Machine-learning estimates, not calculations

estimated HSE06 gives a H–Cl defect pair (H_i–Cl_C) in 3C-silicon carbide a binding energy of the complex (energy released on pairing) for neutral defects of 2.45 eV.
ML-predicted HSE06 gives a Mn–Ti defect pair (Mn_i–Ti_Zr) in monoclinic zirconia a binding energy of the complex (energy released on pairing) for Ti_Zr (q = -1) + Mn_i (q = 0) → (Ti_Zr-Mn_i) (q = -1) of 0.5 eV.
ML-predicted HSE06 predicts that a Mn–vacancy defect pair (Mn_i–V_Ga) in beta-gallium oxide has a binding energy of the complex (energy released on pairing) for Fermi level at the host's own trapped hole's level of 1.4 eV.
estimated HSE06 gives N on O's site next to Sn on Si's site in HfSiO4 (I41/amd) a binding energy of the complex (energy released on pairing) for N_O (q = +1) + Sn_Si (q = 0) → (N_O-Sn_Si) (q = +1) of 0.61 eV.
estimated HSE06 gives a nitrogen divacancy (V_N–V_N) in beta-silicon nitride a binding energy of the complex (energy released on pairing) for neutral defects of 1.67 eV.
surrogate HSE06 predicts that a Co–N defect pair (Co_i–N_B) in hexagonal boron nitride has a binding energy of the complex (energy released on pairing) for N_B (q = +1) + Co_i (q = +1) → (N_B-Co_i) (q = +2) of 0.19 eV.
ML-HSE06 gives a Ni–Li defect pair (Ni_i–Li_Si) in zirconium silicate (ZrSiO4) (I41/amd) a binding energy of the complex (energy released on pairing) for EF at the VBM of 0.81 eV.
estimated HSE06 predicts that an O–Ni defect pair (O_i–Ni_i) in α-alumina has a binding energy of the complex (energy released on pairing) for Ni_i (q = +2) + O_i (q = +1) → (Ni_i-O_i) (q = +3) of 0.04 eV.